Task: estimate the ML-r²SCAN+rVV10 with HSE06 band edges result for Co(0001) on BeAl2O4(101) (olivine structure).
Answer: Φ_Bn 4.6 eV

Q: What does ML-r²SCAN with HSE06's shift give for amorphous Ge₀.₈₆Sr₀.₁₄O₁.₃₇₆N₀.₃₂₃ (remark: a learned potential made the glass; this method failed a lab check)?
A: The predicted Tauc optical gap is 3.8 eV.

Q: What does ML-HSE06 on a learned potential's paths give for V_S migration in zinkosite (ZnSO₄) (ion charge: 2, path: the easiest)?
A: The migration barrier is 1.7 eV.

Task: estimate the ML-r2SCAN meta-GGA result for orthorhombic SrAg₂MnS₄(010) in #23.
Answer: E_vac − E_F 5.4 eV

Task: estimate the ML-r²SCAN+rVV10 result for Fm3̄m CaF₂ (110) with a Fddd RuAl₂ (001) overlayer (remark: this method failed a lab check).
Answer: work of separation W_sep 0.7 J m⁻²

Task: estimate the ML-r²SCAN+rVV10 with HSE06 band edges result for Pmmn TaNi₃ (010) deposited on R3̄m AgScO₂ (011̄2) (remark: this method failed a lab check).
Answer: Φ_Bn 1.0 eV

Q: What does ML-r2SCAN meta-GGA give for orthorhombic ordered ZnAs₀.₅P₀.₅(010) in #29?
A: The ionisation energy is 4.9 eV.

Task: estimate the ML-r2SCAN meta-GGA result for hexagonal Ba₂CuSi₃(202̄1) in #191.
Answer: E_vac − E_F 2.9 eV

Q: What does ML-r²SCAN+rVV10 give for orthorhombic Bi₄Ti₃O₁₂ in #41?
A: The G-modulus is 57 GPa.

Q: What does ML-r2SCAN meta-GGA give for Ta11WGa24 in C2?
A: The predicted band-gap energy is 0.0 eV.

Task: estimate the ML-r²SCAN+rVV10 result for P63/mmc V2GaC(0001) on P-3m1 SrMg2As2(0001) (remark: this method failed a lab check).
Answer: work of separation W_sep 2.0 J m⁻²

Task: estimate the ML-r²SCAN+rVV10 result for triclinic MgAl₃PTe₄(010) in #1.
Answer: ionisation energy 5.6 eV

Task: estimate the ML-r2SCAN meta-GGA result for Tc in Ir at 450 K.
Answer: grain boundary segregation free energy -0.1 eV

Task: estimate the ML-r²SCAN+rVV10 with HSE06 band edges result for the 1L GaS/MoSi₂ (110) interface (remark: this method failed a lab check).
Answer: Φ_Bn 0.5 eV

Task: estimate the ML-HSE06 + spin-orbit coupling result for the GaAs₀.₀₆₂₅P₀.₇₅Sb₀.₁₈₇₅–InP heterointerface (substrate: Ge(110)) (remark: this method failed a lab check).
Answer: barrier height for electrons going from GaAs₀.₀₆₂₅P₀.₇₅Sb₀.₁₈₇₅ to InP -0.4 eV

Task: estimate the ML-r²SCAN+rVV10 with HSE06 band edges result for P63/mmc InSe(0001) on Fm-3m BaO(100).
Answer: barrier height for holes going from InSe to BaO -0.7 eV

Task: estimate the ML-r2SCAN meta-GGA result for amorphous (Al₂O₃)₀.₄₄₉(SrO)₀.₅₀₇(ZrO₂)₀.₀₄₃ (remark: a learned potential made the glass).
Answer: static relative permittivity 10

Task: estimate the ML-r²SCAN+rVV10 result for amorphous Al81Ti19 oxide (remark: a learned potential made the glass).
Answer: E_form -3.2 eV/atom

Q: What does ML-r2SCAN meta-GGA give for amorphous (Al₂O₃)₀.₅₀₈(Nb₂O₅)₀.₁₆₁(SiO₂)₀.₃₀₅(Y₂O₃)₀.₀₂₅ (remark: a learned potential made the glass)?
A: The static relative permittivity is 10.

Q: What does an ML model of the study of adsorption in HSE06 (starting from r²SCAN's structures) give for monoclinic Cu₂MgO₄(311̄) in #10?
A: The HSE06 ΔE_ads(F) is 1.5 eV.

Q: What does ML-r²SCAN+rVV10 with HSE06 band edges give for Be on B's site in BPS4 in I222 (remark: further charges may be stable)?
A: The (+/0) CTL above the VBM is 0.4 eV.

Q: What does ML-r2SCAN meta-GGA give for amorphous (ZnO)₀.₄₆₅(SiO₂)₀.₄₅₄(Al₂O₃)₀.₀₈₁ (remark: a learned potential made the glass)?
A: The static relative permittivity is 8.

Task: estimate the ML-r²SCAN+rVV10 with HSE06 band edges result for P-3m1 MgBr2(0001) on Fm-3m SrTe(100), fit 2.
Answer: barrier height for holes going from MgBr₂ to SrTe -3.6 eV

Q: What does ML-r2SCAN meta-GGA give for GaPO4·H2O in C2/c?
A: The average electron effective mass is 0.5 m₀.